{"compound": "MoB on GaSb(110)", "method": "ML-r2SCAN with HSE06 band edges", "remark": "this method failed a lab check", "electron barrier [eV]": 0.21}
{"compound": "Zr2Ag in contact with Si(110)", "method": "ML-r2SCAN with HSE06 band edges", "remark": "this method failed a lab check", "electron barrier [eV]": 0.35}
{"compound": "Ni3Si in contact with GaSb(110)", "method": "ML-r2SCAN with HSE06 band edges", "remark": "this method failed a lab check", "electron barrier [eV]": 0.29}
{"compound": "VP on AlGaN2(000-1)", "method": "ML-r2SCAN with HSE06 band edges", "remark": "this method failed a lab check", "electron barrier [eV]": 1.27}
{"compound": "La2Ni3 in contact with AlGaN2(000-1)", "method": "ML-r2SCAN with HSE06 band edges", "remark": "this method failed a lab check", "electron barrier [eV]": 2.09}
{"compound": "V3Ir on N-terminated diamond(001)", "method": "ML-r2SCAN with HSE06 band edges", "remark": "this method failed a lab check", "electron barrier [eV]": 3.29}
{"compound": "HfW2 in contact with AlSb(001)", "method": "ML-r2SCAN with HSE06 band edges", "remark": "this method failed a lab check", "electron barrier [eV]": 0.94}
{"compound": "TiNi2Ga in contact with AlN(000-1)", "method": "ML-r2SCAN with HSE06 band edges", "remark": "this method failed a lab check", "electron barrier [eV]": 2.24}
{"compound": "V2AlC in contact with AlP(001)", "method": "ML-r2SCAN with HSE06 band edges", "remark": "this method failed a lab check", "electron barrier [eV]": 0.54}
{"compound": "TaNi2 in contact with Si(001), with Pd segregation", "method": "ML-r2SCAN with HSE06 band edges", "remark": "this method failed a lab check", "electron barrier [eV]": 0.62}
{"compound": "Fe2CuGe2 on AlGaN2(0001)", "method": "ML-r2SCAN with HSE06 band edges", "remark": "this method failed a lab check", "electron barrier [eV]": 1.71}
{"compound": "Ti3Au in contact with 4H-SiC(000-1)", "method": "ML-r2SCAN with HSE06 band edges", "remark": "this method failed a lab check", "electron barrier [eV]": 1.04}